Estimates for ideal, clean interfaces

{"compound": "YTaO4(001) with a Ba3SiO5(110) overlayer", "method": "surrogate r²SCAN+rVV10", "work of separation [J/m²]": 1.86}
{"compound": "Pnma TiSi(001) on Fm-3m K2SnCl6(110)", "method": "surrogate r²SCAN+rVV10", "remark": "this method failed a lab check: work of separation", "work of separation [J/m²]": 0.87}
{"compound": "Fd-3m LaMg2(111) on I41/amd NbBO4(100)", "method": "surrogate r²SCAN+rVV10", "remark": "this method failed a lab check: work of separation", "work of separation [J/m²]": 2.43}
{"compound": "NaCl(110) (rock salt structure) with a Be(0001) overlayer", "method": "surrogate r²SCAN+rVV10", "remark": "this method failed a lab check: a work of adhesion's change between two substrates", "work of separation [J/m²]": 0.41}
{"compound": "ScPt(110) with a LaH2(110) overlayer", "method": "surrogate r²SCAN+rVV10", "work of separation [J/m²]": 1.39}
{"compound": "AlB2-type YSi2(11-20) with a Ta5Si3(110) overlayer", "method": "surrogate r²SCAN+rVV10", "work of separation [J/m²]": 3.4}
{"compound": "KLaO2(0001) with a NiSb(10-11) overlayer", "method": "surrogate r²SCAN+rVV10", "remark": "this method failed a lab check: work of separation", "work of separation [J/m²]": 0.43}
{"compound": "Mo(110) with a ZrIr3(100) overlayer", "method": "surrogate r²SCAN+rVV10", "work of separation [J/m²]": 5.94}
{"compound": "NiGe(210) (MnP structure) with an Ag(111) overlayer", "method": "surrogate r²SCAN+rVV10", "remark": "this method has passed no lab check, and failed one on pairs that react", "work of separation [J/m²]": 1.88}
{"compound": "LaCu2(0001) with a Fe4N(100) overlayer", "method": "surrogate r²SCAN+rVV10", "work of separation [J/m²]": 3.51}
{"compound": "Sc2C(0001) with a LiGa(111) overlayer", "method": "surrogate r²SCAN+rVV10", "work of separation [J/m²]": 1.62}
{"compound": "I4/mcm CoSn2(101) on P63/mmc Sr(10-11)", "method": "surrogate r²SCAN+rVV10", "work of separation [J/m²]": 1.63}
{"compound": "InGaAs2(001) [zincblende (100)] with a LaCuOS(001) overlayer", "method": "surrogate r²SCAN+rVV10", "work of separation [J/m²]": 1.46}
{"compound": "R-3m Ca2Pt3O8(0001) on R-3m Tl2O(0001)", "method": "surrogate r²SCAN+rVV10", "work of separation [J/m²]": 0.49}
{"compound": "monoclinic MoO2(010) with a TaN(11-20) [P-6m2] overlayer", "method": "surrogate r²SCAN+rVV10", "work of separation [J/m²]": 2.62}
{"compound": "ε-GaSe(0001) with a TlAgTe(001) overlayer", "method": "surrogate r²SCAN+rVV10", "work of separation [J/m²]": 0.21}
{"compound": "LaInO3(001) (orthorhombic perovskite structure) with an Os(0001) overlayer", "method": "surrogate r²SCAN+rVV10", "remark": "this method failed a lab check: a work of adhesion's change between two substrates", "work of separation [J/m²]": 2.1}
{"compound": "KAs(001) with a Pt3Si(110) overlayer", "method": "surrogate r²SCAN+rVV10", "remark": "this method failed a lab check: work of separation", "work of separation [J/m²]": 0.94}
{"compound": "Fm-3m PtSn2(110) on Pnma GdScO3(001)", "method": "surrogate r²SCAN+rVV10", "remark": "this method failed a lab check: work of separation", "work of separation [J/m²]": 0.91}
{"compound": "LaSb5O12(10-14) with a Ti3AlC(110) overlayer", "method": "surrogate r²SCAN+rVV10", "remark": "this method failed a lab check: work of separation", "work of separation [J/m²]": 4.95}
{"compound": "CdF2(110) (fluorite structure) with a Pd(111) overlayer", "method": "surrogate r²SCAN+rVV10", "remark": "this method failed a lab check: a work of adhesion's change between two substrates", "work of separation [J/m²]": 1.1}
{"compound": "Ag2SiO3(010) with a Nb(110) overlayer", "method": "surrogate r²SCAN+rVV10", "remark": "this method failed a lab check: work of separation", "work of separation [J/m²]": 3.36}
{"compound": "ZrTe2(0001) with a Ti3Se4(10-10) overlayer", "method": "surrogate r²SCAN+rVV10", "work of separation [J/m²]": 0.89}
{"compound": "Ta2C(01−12) (anti-CdI2 structure) with an Ir(111) overlayer", "method": "surrogate r²SCAN+rVV10", "remark": "this method has passed no lab check, and failed one on pairs that react", "work of separation [J/m²]": 4.77}
{"compound": "Cmcm TaB(001) on P42/mnm MgF2(100)", "method": "surrogate r²SCAN+rVV10", "remark": "this method failed a lab check: work of separation", "work of separation [J/m²]": 1.12}
{"compound": "WN(10-12) with a V3Ge(110) overlayer", "method": "surrogate r²SCAN+rVV10", "work of separation [J/m²]": 5.74}
{"compound": "Fm-3m Ag(110) on Pa-3 PtAs2(100)", "method": "surrogate r²SCAN+rVV10", "remark": "this method failed a lab check: work of separation", "work of separation [J/m²]": 1.66}
{"compound": "P63/mmc Ta2AlC(0001) on I41/amd HfSiO4(101)", "method": "surrogate r²SCAN+rVV10", "remark": "this method failed a lab check: work of separation", "work of separation [J/m²]": 1.84}
{"compound": "YSi(111) (CrB structure) with a Pb(001) overlayer", "method": "surrogate r²SCAN+rVV10", "remark": "this method has passed no lab check, and failed one on pairs that react", "work of separation [J/m²]": 1.15}
{"compound": "Gd2BiO2(103) with a bcc W(111) overlayer", "method": "surrogate r²SCAN+rVV10", "work of separation [J/m²]": 2.62}
{"compound": "R-3m Ba3As2O8(0001) on Fm-3m PbS(100)", "method": "surrogate r²SCAN+rVV10", "work of separation [J/m²]": 0.41}
{"compound": "rhombohedral MoS2(0001) with a LiBr(110) overlayer", "method": "surrogate r²SCAN+rVV10", "work of separation [J/m²]": 0.21}